compound; method; remark; n-type SBH [eV]
MoN on 3C-SiC(110); ML-r2SCAN with HSE06 band edges; this method failed a lab check; 0.40
Zr5Pb3/Ge(110) interface; ML-r2SCAN with HSE06 band edges; this method failed a lab check; 0.54
Nb3Te on 3C-SiC(001); ML-r2SCAN with HSE06 band edges; this method failed a lab check; 0.39
LuSi/Ge(001) interface; ML-r2SCAN with HSE06 band edges; this method failed a lab check; 0.34
Ni2Ga3/GaAs(110) interface; ML-r2SCAN with HSE06 band edges; this method failed a lab check; 0.66
ScNi2Ga/Si(111) interface; ML-r2SCAN with HSE06 band edges; this method failed a lab check; 0.29
ScIr/InAlAs2(110) interface; ML-r2SCAN with HSE06 band edges; this method failed a lab check; 0.39
ScNi/ZnTe(001) interface; ML-r2SCAN with HSE06 band edges; this method failed a lab check; 0.88
HfIr3/Si(110) interface; ML-r2SCAN with HSE06 band edges; this method failed a lab check; 0.55
YB12/ZnO(0001) interface; ML-r2SCAN with HSE06 band edges; this method failed a lab check; -0.73
NbPd3/GaN(000-1) interface; ML-r2SCAN with HSE06 band edges; this method failed a lab check; 1.09
Nb3In/β-Ga2O3(001) interface; ML-r2SCAN with HSE06 band edges; this method failed a lab check; 0.23
LaTe/β-Ga2O3(100) interface; ML-r2SCAN with HSE06 band edges; this method failed a lab check; 0.10
V5Si3/4H-SiC(000-1) interface; ML-r2SCAN with HSE06 band edges; this method failed a lab check; 1.50
AuIn2/4H-SiC(0001) interface; ML-r2SCAN with HSE06 band edges; this method failed a lab check; 1.38
MnSi/CdS(0001) interface; ML-r2SCAN with HSE06 band edges; this method failed a lab check; 0.14
Ca5Sb3 on O-terminated diamond(111); ML-r2SCAN with HSE06 band edges; this method failed a lab check; 3.91
RhPb on AlGaN2(10-10); ML-r2SCAN with HSE06 band edges; this method failed a lab check; 2.29
AuZn/Si(110) interface; ML-r2SCAN with HSE06 band edges; this method failed a lab check; 0.75
MgRh/Si(001) interface; ML-r2SCAN with HSE06 band edges; this method failed a lab check; 0.53
Zr/β-Ga2O3(001) interface; ML-r2SCAN with HSE06 band edges; this method failed a lab check; -0.02
V3B2/Si(111) interface; ML-r2SCAN with HSE06 band edges; this method failed a lab check; 0.50
YGe/GaN(000-1) interface; ML-r2SCAN with HSE06 band edges; this method failed a lab check; 0.73
Hf5Si3 on Si(001); ML-r2SCAN with HSE06 band edges; this method failed a lab check; 0.30
CuS2/SiGe(110) interface; ML-r2SCAN with HSE06 band edges; this method failed a lab check; 0.44
TaSn2/3C-SiC(001) interface; ML-r2SCAN with HSE06 band edges; this method failed a lab check; 0.45
YNi/Si(110) interface, with segregated Bi; ML-r2SCAN with HSE06 band edges; this method failed a lab check; 0.40
Hf5Ga3 on CdZnTe2(001); ML-r2SCAN with HSE06 band edges; this method failed a lab check; 0.72
PtSb/c-BN(001) interface; ML-r2SCAN with HSE06 band edges; this method failed a lab check; 3.36
YSn3/N-terminated diamond(001) interface; ML-r2SCAN with HSE06 band edges; this method failed a lab check; 3.40
Mo3Si/AlN(000-1) interface; ML-r2SCAN with HSE06 band edges; this method failed a lab check; 2.36
NbO/CdZnTe2(110) interface; ML-r2SCAN with HSE06 band edges; this method failed a lab check; 0.65